Estimates for ideal, clean interfaces

Q: What does ML-r2SCAN+rVV10 give for C15 ZrW2 (110) on a hexagonal Pt2B (0001) substrate?
A: The work of interfacial separation is 5.06 J/m².